Estimates from a network trained on simulations (not simulated directly)

When a neutral P vacancy (VP) in ZnSiAsP (I2<sub>1</sub>2<sub>1</sub>2<sub>1</sub>) (P-rich) is calculated with ML-DFT (r2SCAN), the formation energy is 3.24 eV. When a neutral C vacancy (VC) in Sc<sub>3</sub>CdC (Pm-3m) (C-rich) is calculated with ML-DFT (r2SCAN), the formation energy is 1.64 eV. When a neutral Al vacancy in Al2In2BiAs6P (Pbcm) (Al-rich) is calculated with ML-DFT (r2SCAN), the formation energy is 3.30 eV. When a neutral Mo vacancy in Mo7(AsO4)6 (P-1) (Mo-rich) is calculated with ML-r²SCAN+U, the formation energy is 2.68 eV. When a neutral O vacancy in P3Si2O8 (P21/c) (O-rich) is calculated with ML-DFT (r2SCAN), the formation energy is 4.26 eV. We ran ML-hybrid DFT (HSE06) on a neutral O vacancy (VO) in Mn<sub>3</sub>InO<sub>6</sub> (Ia-3) (O-rich) and found that its formation energy is 3.68 eV. We ran ML-DFT (r2SCAN) on a neutral N vacancy (VN) in Hf<sub>4</sub>NbN<sub>4</sub> (I4/m) (N-rich) and found that its formation energy is 3.78 eV. When a neutral N vacancy (VN) in Hf<sub>4</sub>N<sub>5</sub> (I4/m) (N-rich) is calculated with ML-DFT (r2SCAN), the formation energy is 3.92 eV. When a neutral O vacancy (VO) in RaMn(BO<sub>3</sub>)<sub>2</sub> (R-3) (O-rich) is calculated with ML-r²SCAN+rVV10, the formation energy is 3.37 eV. We ran ML-DFT (r2SCAN) on a neutral Zr vacancy (VZr) in ZrNiAs (Pnma) (Zr-rich) and found that its formation energy is 2.11 eV. When a neutral O vacancy in KAlTi2O6 (R3) (O-rich) is calculated with ML-DFT (r2SCAN), the formation energy is 5.92 eV. When a neutral La vacancy (VLa) in LaTi<sub>2</sub>Al<sub>20</sub> (Fd-3m) (La-rich) is calculated with ML-DFT (r2SCAN), the formation energy is 2.93 eV. We ran ML-DFT (r2SCAN) on a neutral Sc vacancy (VSc) in Sc<sub>6</sub>C<sub>3</sub>S (P2<sub>1</sub>/m) (Sc-rich) and found that its formation energy is 2.67 eV. When a neutral Al vacancy in Ti2GeAl3 (Pmmn) (Al-rich) is calculated with ML-DFT (r2SCAN), the formation energy is 1.70 eV. We ran ML-DFT (r2SCAN) on a neutral O vacancy in NiIrSO6 (P312) (O-rich) and found that its formation energy is 2.86 eV. We ran ML-DFT (r2SCAN) on a neutral Nb vacancy (VNb) in Nb<sub>5</sub>Pt<sub>2</sub>Rh (Cmmm) (Nb-rich) and found that its formation energy is 2.19 eV. When a neutral Ga vacancy (VGa) in Co<sub>5</sub>GaTi<sub>4</sub>O<sub>15</sub> (Cm) (Ga-rich) is calculated with ML-DFT (r2SCAN), the formation energy is 5.23 eV. When a neutral Li vacancy (VLi) in Li<sub>6</sub>Ti<sub>8</sub>Zn<sub>4</sub>Sn (P1) (Li-rich) is calculated with ML-DFT (r2SCAN), the formation energy is 0.78 eV. When a neutral Al vacancy defect (Vac_Al) in Al1 Bi1 Nb6 (Pm-3) (Al-rich) is calculated with ML-r²SCAN+rVV10, the formation energy is 3.82 eV. When a neutral S vacancy in CsBiS2 (R-3m) (S-rich) is calculated with ML-r²SCAN+rVV10, the formation energy is 2.49 eV. We ran ML-DFT (r2SCAN) on a neutral Ni vacancy (VNi) in Mg<sub>3</sub>In<sub>5</sub>Ni<sub>3</sub>Pd<sub>10</sub> (P4mm) (Ni-rich) and found that its formation energy is 0.29 eV. When a neutral O vacancy (VO) in Eu<sub>2</sub>ThHf<sub>6</sub>O<sub>16</sub> (R-3) (O-rich) is calculated with ML-DFT (r2SCAN), the formation energy is 6.59 eV. When a neutral In vacancy (VIn) in BaIn<sub>3</sub> (Fm-3m) (In-rich) is calculated with ML-DFT (r2SCAN), the formation energy is 0.46 eV. We ran ML-DFT (r2SCAN) on a neutral O vacancy (VO) in Zn<sub>4</sub>BeO<sub>5</sub> (P2<sub>1</sub>/c) (O-rich) and found that its formation energy is 4.11 eV.